# Machine-learning estimates for possibly hypothetical materials (not simulated directly)

Calculations on SrBe2AsP (I4mm) with ML-r2SCAN yield an effective mass of holes of 0.41 m_0.

With ML-r2SCAN, we obtain for Gd3ReO8 (P21/c) an effective mass of holes of 6.9 m_0.